Learned estimates of DFT results (not simulated directly).

When Sr2Pa4Ga3Ge (space group P-4m2) is calculated with ML-r2SCAN, the predicted bandgap energy is 0.00 eV. We ran ML-r²SCANh on Sr2Be15CuWO21 (space group #15) and found that its predicted bandgap energy is 3.09 eV. When La3Rh2 (space group R-3c) is calculated with ML-r2SCAN, the predicted bandgap energy is 0.00 eV. We ran ML-r²SCAN+rVV10 on La8SiSn3Te4 (space group #166) and found that its predicted bandgap energy is 0.00 eV.